A fitted model's guesses for known or invented materials (not first-principles results):

Calculations on Ge2Se2Te (Cc) with ML-r2SCAN+rVV10 yield a formation energy per atom of -0.1 eV/atom.
With ML-r2SCAN, we obtain for TaNbCH (P3m1) a formation energy per atom of -0.5 eV/atom.
With ML-r2SCAN, we obtain for Ba2Ir (P42/mnm) a formation energy per atom of -0.1 eV/atom.
Calculations on GaAgH3Pd4 (P-6m2) with ML-r2SCAN+rVV10 yield a formation energy per atom of -0.2 eV/atom.
Calculations on InSb4Se8 (P-3m1) with ML-r2SCAN yield a formation energy per atom of -0.3 eV/atom.
With ML-r2SCAN, we obtain for AsMnNi6 (P4/mmm) a formation energy per atom of -0.2 eV/atom.
Calculations on C14H15O22S4Sc3 (P-1) with ML-r2SCAN+rVV10 yield a formation energy per atom of -1.1 eV/atom.
With ML-PBEsol, we obtain for Hf2OsTl (P4/mmm) a formation energy per atom of -0.3 eV/atom.
Calculations on PdB12Br11O54 (P1) with ML-r2SCAN+rVV10 yield a formation energy per atom of -0.9 eV/atom.
Calculations on ferroelectric sulphate of ammonia with ML-r2SCAN+rVV10 yield a formation energy per atom of -0.9 eV/atom.
Calculations on I2O18Zn11 (P-3) with ML-r2SCAN yield a formation energy per atom of -1.2 eV/atom.
Calculations on AsIr2SiTe2 (P213) with ML-r2SCAN+rVV10 yield a formation energy per atom of -0.4 eV/atom.
Calculations on Ag4Al5La (C2/c) with ML-revTPSS yield a formation energy per atom of -0.2 eV/atom.
Calculations on Mg7Ni2Pd4Pt2Sc8 (I-4m2) with ML-r2SCAN yield a formation energy per atom of -0.6 eV/atom.
With ML-r2SCAN, we obtain for MgO4Sm2 (P21/m) a formation energy per atom of -3.4 eV/atom.
With ML-HSE06, we obtain for As3CsO12Si2 (R-3c) a formation energy per atom of -1.8 eV/atom.
With ML-r2SCAN, we obtain for AcPd3Sr2 (I4mm) a formation energy per atom of -0.6 eV/atom.
With ML-r2SCAN+rVV10, we obtain for Y4GeP2As (P2/m) a formation energy per atom of -1.6 eV/atom.
With ML-r2SCAN, we obtain for AsCNbZr (P63mc) a formation energy per atom of -1.0 eV/atom.
With ML-r2SCAN+U, we obtain for LiMoSbO6 (Pna21) a formation energy per atom of -1.9 eV/atom.
With ML-r2SCAN, we obtain for Ce2Co9Cu9La2Sc2 (P21/m) a formation energy per atom of -0.1 eV/atom.
With ML-r2SCAN, we obtain for HgMgMnTi (I-4m2) a formation energy per atom of -0.1 eV/atom.
With ML-r2SCAN+rVV10, we obtain for Ba2Bi4LaZr (P4/mmm) a formation energy per atom of -0.9 eV/atom.
With ML-PBEsol, we obtain for BiIn2IrPd3 (P4/nmm) a formation energy per atom of -0.3 eV/atom.